Formula & Symmetry & Case & Method & Work function Φ [eV] \\
\hline
(110) Zr8Re surface & C2/m, no. 12 & - & ML-r²SCAN & 3.4 \\
Ba3AgSb2O9 & P-3m1 & (01-12) surface & ML-r²SCAN & 5.2 \\
Mg3HfAu4 & P4/mmm & (113) surface & ML-r²SCAN & 4.0 \\
(100) Li3Co2Ag5 surface & C2/m, no. 12 & - & ML-r²SCAN & 3.5 \\